crystal  symmetry  method  result
Bi₂Ba₅O₂  Pbcn  ML-DFT-r2SCAN  electronic permittivity by r2SCAN 7.84
WF₄  P2₁/c  ML-DFT-HSE06  electronic permittivity 2.70
LaF₃  Pmmn  ML-DFT-HSE06  electronic permittivity 2.71
Li₂BaS₂  I4/mmm  ML-DFT-r2SCAN  electronic permittivity by r2SCAN 4.46
Bi₃Nb₂Sr₁₀Na₃O₂₂  R3̄c  ML-DFT-r2SCAN  electronic permittivity 4.31
NbCsO₃  R3c  ML-DFT-r2SCAN  electronic permittivity by r2SCAN 4.35
ordered Hf₀.₅Ti₀.₅Se₂  C2/m  ML-r2SCAN and r2SCAN+rVV10  electronic permittivity 13.8
Ba3Ca2Al2SbF19  P-1  ML-DFT-HSE06  electronic permittivity 2.30
HgCsGeSe₃  C2/m  ML-DFT-HSE06  electronic permittivity 5.38
GaTe  R3m  ML-DFT-r2SCAN  electronic permittivity by r2SCAN 8.5
GaIn₂La₃O₉  P3̄c1  ML-DFT-HSE06  electronic permittivity 4.26
AgTlSO₄  P6₃  ML-DFT-r2SCAN  electronic permittivity 3.27
C₁₇H₁₁N₃  P1̄  ML-r2SCAN+rVV10 and HSE06  electronic permittivity 3.46
Pb3Mn3(TeO6)(NO4)2  P321  ML-r2SCAN+U and HSE06  electronic permittivity 3.70
VThNaH₂N₄  C2/c  ML-DFT-r2SCAN  electronic permittivity 5.55
MnSb₂Se₄  I4̄  ML-HSE06, on the structure from r2SCAN  electronic permittivity 9.3